Machine-learning estimates, not calculations

- orthorhombic Ge2ON2(010) on a monoclinic MgV2O6(10-1) substrate: surrogate r2SCAN+rVV10 work of separation 1.1 J/m²
- P63mc CdS(0001)A on P63/mmc Li3P(0001): surrogate r2SCAN+rVV10 work of separation 1.27 J/m²
- I4/mmm La2BiO2(103) on P4/mmm FePd(101): surrogate r2SCAN+rVV10 work of separation 1.6 J/m²
- I-4 Cu2ZnGeTe4(001) on Fm-3m KCl(100): surrogate r2SCAN+rVV10 work of separation 0.32 J/m²
- trigonal Ni2In3(01-11) on a tetragonal NbTe4(100) substrate: surrogate r2SCAN+rVV10 work of separation 0.94 J/m²
- Pb(001) coating on VN(110): surrogate r2SCAN+rVV10 (remark: this method has passed no lab check, and failed one on pairs that react) work of separation 1.36 J/m²
- tetragonal Hf2Si(101) on a rhombohedral NaTlO2(10-14) substrate: surrogate r2SCAN+rVV10 (remark: this method failed a lab check: work of separation) work of separation 3.38 J/m²
- tetragonal ZnGeAs2(100) on a hexagonal CuScO2(11-20) substrate: surrogate r2SCAN+rVV10 work of separation 1.13 J/m²
- C15 ZrW2(111) on a fcc Pt(111) substrate: surrogate r2SCAN+rVV10 work of separation 6.22 J/m²
- hexagonal TaB2(0001) on a bcc V(100) substrate: surrogate r2SCAN+rVV10 work of separation 6.2 J/m²
- half-Heusler YPtSb(110) on a perovskite GdScO3(100) substrate: surrogate r2SCAN+rVV10 work of separation 1.16 J/m²
- cubic TiRu(110) on an orthorhombic V3B4(001) substrate: surrogate r2SCAN+rVV10 work of separation 4.96 J/m²
- Fm-3m Al(111) on Pm-3n V3Ge(100): surrogate r2SCAN+rVV10 work of separation 3.33 J/m²
- P63/mmc Tb(10-11) on Pm-3m RuAl(111): surrogate r2SCAN+rVV10 work of separation 4.41 J/m²
- cubic NiAl(110) on a tetragonal Bi2OS2(001) substrate: surrogate r2SCAN+rVV10 (remark: this method failed a lab check: work of separation) work of separation 1 J/m²
- tetragonal WSi2(101) on a cubic Yb(111) substrate: surrogate r2SCAN+rVV10 work of separation 2.7 J/m²
- orthorhombic NiSi(001) on an orthorhombic VB(111) substrate: surrogate r2SCAN+rVV10 work of separation 3.92 J/m²
- Zr(0001) coating on LaAlO3(10−14): surrogate r2SCAN+rVV10 (remark: this method failed a lab check: a work of adhesion's change between two substrates) work of separation 2.42 J/m²
- trigonal TiS2(0001) on a tetragonal YPO4(100) substrate: surrogate r2SCAN+rVV10 work of separation 0.36 J/m²
- I-42d AgGaTe2(101) on I4/mmm Ca4Sb2O(001): surrogate r2SCAN+rVV10 work of separation 0.52 J/m²
- hexagonal LaZn5(10-10) on a hexagonal Zr(10-11) substrate: surrogate r2SCAN+rVV10 work of separation 2.99 J/m²
- tetragonal CoSn2(110) on a β-Ta2N(0001) substrate: surrogate r2SCAN+rVV10 work of separation 3.91 J/m²
- orthorhombic Sr2Nb2O7(010) on a monoclinic LaTaO4(100) substrate: surrogate r2SCAN+rVV10 work of separation 1.56 J/m²
- L12 CuAu3(100) on a mullite-type Bi2Al4O9(001) substrate: surrogate r2SCAN+rVV10 (remark: this method failed a lab check: work of separation) work of separation 0.84 J/m²
- hexagonal LaZn5(0001) on a monoclinic Sc2Si2O7(110) substrate: surrogate r2SCAN+rVV10 (remark: this method failed a lab check: work of separation) work of separation 0.99 J/m²
- fcc Au(110) on a L12 ThRh3(100) substrate: surrogate r2SCAN+rVV10 work of separation 2.94 J/m²
- hexagonal Nb3Te4(10-10) on a tetragonal HgCdTe2(100) [zincblende (110)] substrate: surrogate r2SCAN+rVV10 (remark: this method failed a lab check: work of separation) work of separation 0.78 J/m²
- bcc V(110) on a cubic CuI(111)A substrate: surrogate r2SCAN+rVV10 (remark: this method failed a lab check: work of separation) work of separation 1.3 J/m²
- tetragonal BAsO4(100) on an orthorhombic Ag2GeO3(001) substrate: surrogate r2SCAN+rVV10 work of separation 1.61 J/m²
- Zr(0001) coating on LiAlO2(100): surrogate r2SCAN+rVV10 (remark: this method failed a lab check: a work of adhesion's change between two substrates) work of separation 0.95 J/m²
- cubic Ca(100) on a rhombohedral NaInS2(10-14) substrate: surrogate r2SCAN+rVV10 (remark: this method failed a lab check: work of separation) work of separation 2.34 J/m²
- tetragonal CuBSe2(101) on a trigonal Cs2PtC2(10-10) substrate: surrogate r2SCAN+rVV10 work of separation 0.48 J/m²